Machine-learning estimates, not calculations

alpha-GaN, substitutional La on the Ga site neighboring Co at an interstitial site | surrogate HSE06 | binding energy of the complex for La$_\text{Ga}^{0}$ + Co$_\text{i}^{2+}$ → (La$_\text{Ga}$-Co$_\text{i}$)$^{2+}$ (energy cost of separating the pair): 0.27 eV
wurtzite AlN (No. 186), substitutional Se on the N site neighboring substitutional Y on the Al site | ML-estimated HSE06 | binding energy of the complex for E$_F$ = E$_v$ + E$_g$/2 (energy cost of separating the pair): -0.02 eV
bixbyite In2O3 (Ia-3), Li on In's site next to Ta on In's site | estimated HSE06 | binding energy of the complex for Li$_\text{In}^{-}$ + Ta$_\text{In}^{2+}$ → (Li$_\text{In}$-Ta$_\text{In}$)$^{+}$ (energy cost of separating the pair): 1.23 eV
diamond-cubic Ge (Fd-3m), Sb on Ge's site next to interstitial Cu | ML-predicted HSE06 | binding energy of the complex for Sb$_\text{Ge}^{+}$ + Cu$_\text{i}^{+}$ + 2 e⁻ → (Sb$_\text{Ge}$-Cu$_\text{i}$)$^{0}$ (energy cost of separating the pair): -0.11 eV
hexagonal La$_2$O$_3$, substitutional K on the La site neighboring substitutional Zr on the La site | ML-estimated HSE06 | binding energy of the complex for K$_\text{La}^{2-}$ + Zr$_\text{La}^{0}$ → (K$_\text{La}$-Zr$_\text{La}$)$^{2-}$ (energy cost of separating the pair): 0.34 eV
tetragonal SrTiO$_3$, substitutional As on the Ti site neighboring substitutional Se on the O site | ML-predicted HSE06 | binding energy of the complex for As$_\text{Ti}^{-}$ + Se$_\text{O}^{0}$ → (As$_\text{Ti}$-Se$_\text{O}$)$^{-}$ (energy cost of separating the pair): 0.34 eV
c-Si, Mn at an interstitial site neighboring vanadium at an interstitial site | estimated HSE06 | binding energy of the complex for neutral defects (energy cost of separating the pair): 1.29 eV
InGaZnO$_4$ (No. 10), substitutional Ca on the In site neighboring a vacant O site, ordered alloy phase | surrogate HSE06 | binding energy of the complex for neutral defects (energy cost of separating the pair): 2.43 eV
monoclinic HfO$_2$ (No. 14), substitutional In on the Hf site neighboring Ni at an interstitial site | ML-HSE06 | binding energy of the complex for In$_\text{Hf}^{-}$ + Ni$_\text{i}^{0}$ → (In$_\text{Hf}$-Ni$_\text{i}$)$^{-}$ (energy cost of separating the pair): 0.35 eV
rocksalt MgO, substitutional Ni on the Mg site neighboring Be at an interstitial site | ML-HSE06 | binding energy of the complex for neutral defects (energy cost of separating the pair): 2.23 eV
wurtzite BeO (No. 186), substitutional C on the O site neighboring substitutional Si on the Be site | ML-estimated HSE06 | binding energy of the complex for C$_\text{O}^{-}$ + Si$_\text{Be}^{2+}$ → (C$_\text{O}$-Si$_\text{Be}$)$^{+}$ (energy cost of separating the pair): 3.28 eV
3C-SiC, substitutional Sr on the Si site neighboring vanadium at an interstitial site | ML-HSE06 | binding energy of the complex for p-type limit, E$_F$ = E$_v$ (energy cost of separating the pair): 1.22 eV
theta-Al$_2$O$_3$, substitutional F on the O site neighboring Cu at an interstitial site | surrogate HSE06 | binding energy of the complex for E$_F$ = E$_v$ + E$_g$/2 (energy cost of separating the pair): -0.4 eV
zinc-blende GaAs (F-43m), Cu on Ga's site next to Na on Ga's site | ML-estimated HSE06 | binding energy of the complex for neutral defects (energy cost of separating the pair): 0.52 eV
monoclinic ZrO2 (P21/c), Ca on Zr's site next to a vacancy of Zr | ML-HSE06 | binding energy of the complex for neutral defects (energy cost of separating the pair): 1.23 eV
zinc-blende InP (F-43m), interstitial C next to interstitial Cl | ML-HSE06 | binding energy of the complex for C$_\text{i}^{0}$ + Cl$_\text{i}^{0}$ → (C$_\text{i}$-Cl$_\text{i}$)$^{0}$ (energy cost of separating the pair): 1.25 eV